Estimated by a model fitted to DFT

Q: What does estimated HSE06 give for Be on In's site next to interstitial Ni in cubic In2O3?
A: The binding energy with the Fermi level at mid-gap is 1.93 eV.

Q: What does ML-estimated HSE06 give for one Be atom in place of a host Ga atom directly beside O occupying one P site in cubic GaP?
A: The pair binding energy at total charge -2 is 0.02 eV.

Task: estimate the ML-predicted HSE06 result for the Fe_Mo-Zr_Mo complex in molybdenite (MoS2) [P63/mmc].
Answer: pair binding energy (Fe_Mo(0) + Zr_Mo(-2) → Fe_Mo–Zr_Mo(-2)) -0.13 eV

Q: What does ML-predicted HSE06 give for the Mg_Ge-Sb_Ge complex in α-Ge?
A: The binding energy when E_F lies at mid-gap is 0.81 eV.